crystal; symmetry; case; theory; remark; charge-state transition level (1+/0) referenced to the VBM [eV]
Sr2Ti3O8; C2/m; Ta on Ti's site; ML-hybrid DFT (HSE06); further charges may be stable; 3.80
RbSb2Se4; P-1, no. 2; Rb_i defect; ML-hybrid DFT (HSE06); further charges may be stable; 1.42
ZrGeO4; I41/amd; Cl on O's site; ML-hybrid DFT (HSE06); further charges may be stable; 4.68
ScSiTe3; P-31m; F on Te's site; ML-r2SCAN+rVV10 with HSE06 band edges; further charges may be stable; 1.07
Ba3Si2As4; C2/c, no. 15; Se_As defect; ML-DD-RSH-CAM; further charges may be stable; 1.41
Cd5OS4; I-4m2; interstitial H; ML-DD-RSH-CAM; further charges may be stable; 2.29
CaGa4S7; Pmn2_1, no. 31; La_Ca defect; ML-hybrid DFT (HSE06); further charges may be stable; 3.22
BaS3; P-42_1m, no. 113; F_S defect; ML-r2SCAN+rVV10 with HSE06 band edges; further charges may be stable; 0.39
Li4Ta3NbO12; R3; W on Nb's site; ML-hybrid DFT (HSE06); further charges may be stable; 4.13
PbSe2; Pa-3, no. 205; F_Se defect; ML-r2SCAN+rVV10 with HSE06 band edges; further charges may be stable; 0.01
HfO2; Pbca, no. 61; Ti_Hf defect; ML-hybrid DFT (HSE06); further charges may be stable; 0.49
Ta4Co5As5; I-4; N on As's site; ML-hybrid DFT (HSE06); further charges may be stable; 0.78
ZnGa2O4; Imma, no. 74; Si_Ga defect; ML-hybrid DFT (HSE06); further charges may be stable; 3.35
SiS2; I-42d, no. 122; Br_S defect; ML-DD-RSH-CAM; further charges may be stable; 3.18
SrAl2S4; Fddd; Si on Al's site; ML-hybrid DFT (HSE06); further charges may be stable; 3.57
SrNb2O6; P-1, no. 2; O_i defect; ML-r2SCAN with HSE06 band edges; further charges may be stable; 1.42
BaGeF6; Cmme, no. 67; F_i defect; ML-hybrid DFT (HSE06); further charges may be stable; 1.18
Cs3Y2BiSe6; C2/m, no. 12; Hf_Y defect; ML-hybrid DFT (HSE06); further charges may be stable; 2.41
Al2SbPSe6; Pna2_1, no. 33; Cl_Se defect; ML-r2SCAN with HSE06 band edges; further charges may be stable; 1.30
MgTe; P6_3mc, no. 186; Li_Mg defect; ML-hybrid DFT (HSE06); further charges may be stable; 0.34
Na2NpSe3; C2/m, no. 12; Se_Na defect; ML-r2SCAN+rVV10 with HSE06 band edges; further charges may be stable; 1.01
ZrTiO4; P2/c, no. 13; Al_Zr defect; ML-DD-RSH-CAM; further charges may be stable; 1.33
Ga4SiO8; C2/m, no. 12; Ga_i defect; ML-r2SCAN with HSE06 band edges; further charges may be stable; 4.54
IrF3; R-3c, no. 167; Se_F defect; ML-r2SCAN with HSE06 band edges; further charges may be stable; 0.60